Task: estimate the ML-r²SCAN result for the (010) Tl2PdS2 surface [Immm].
Answer: γ_surf 0.23 J m⁻²

Task: estimate the ML-r2SCAN+rVV10 result for the (10-12) surface of TaRh12Sb11Se12 [P3].
Answer: γ_surf 1.41 J m⁻²

Task: estimate the ML-r²SCAN result for the (111) surface of Zr3Pt [Fm-3m].
Answer: γ_surf 1.70 J m⁻²

Q: What does ML-r²SCAN give for the (010) LiCd2GaTe4 surface [Pmn21]?
A: The γ_surf is 0.19 J m⁻².